Estimates, from a fitted model

For each compound: ML-estimated atomic volume [Å³/atom]; ML-estimated Debye temperature [K]; ML-estimated highest phonon frequency [meV]; ML-estimated thermal conductivity k [W/(cm K)]
Na3GdH8O7: 10.00 380 370 0.0199
H$_6$PtI$_2$N$_2$: 15.69 170 330 0.0181
TaI4: 36.6 110 26 0.0085
CsCu$_3$P$_3$O$_8$F$_6$: 13.82 310 160 0.0202
CsMg$_3$Br$_3$Cl$_4$: 28.1 190 49 0.0084
Y$_2$W$_3$H$_2$Se$_2$O$_{17}$ [P2$_1$/m]: 12.71 310 190 0.0181
Sr$_{0.97}$Eu$_{0.03}$Tl$_2$: 30.7 150 16 0.098
SrSb$_4$H$_6$S$_2$O$_{16}$: 12.66 280 260 0.0118
Cl$_2$Hf$_6$N$_4$NiO$_6$: 13.49 350 100 0.0425
Ag$_2$O$_{0.9}$Se$_{0.1}$: 16.73 150 64 0.0106
Sr3Mg6Zn3AsN7: 14.68 490 75 0.0304
V$_3$HP$_3$O$_{12}$: 11.30 540 200 0.0456
Ho3Ga4Au6: 18.89 220 25 0.200
Ag3Sn2Ge3P5.7N0.3: 20.3 270 61 0.0150
CsCdC$_3$N$_3$O$_3$ [P2$_1$/c]: 16.60 200 250 0.0141
SeF5.7Cl0.3: 15.71 160 100 0.0112
Ru(CrS$_4$)$_2$ [C2/m]: 18.04 340 61 0.0419
K2Ag2B10O17: 12.14 380 210 0.0228
NaCrH$_4$C$_2$ClO$_6$ [Pca2$_1$]: 11.62 360 380 0.0153
Mg$_3$Al$_{18}$Ni$_2$: 17.07 430 45 0.446
Rb$_2$NaGaF$_6$: 14.91 340 66 0.0227
H$_7$NO$_{13}$: 10.50 270 400 0.0154
Mg$_2$Li$_8$H$_{22}$C$_6$N$_4$O$_{15}$: 8.85 440 390 0.0190
BaSrCoF$_6$: 15.04 330 61 0.0151
TaPdS: 16.06 240 45 0.0351
Ag$_2$TiF$_6$: 13.84 200 80 0.0078
C18.25K0.75H14F6N2: 10.69 260 400 0.0215
Ba$_2$MgPAs: 30.8 230 37 0.0105
GdLa$_3$WO$_9$: 14.44 370 100 0.0147
Mn$_2$B$_7$W$_3$ [Pcca]: 9.06 630 100 0.289
K$_2$Si$_4$Cu$_2$O$_{11}$: 14.27 390 140 0.0427
CH$_6$NSiI$_3$: 19.14 160 350 0.0121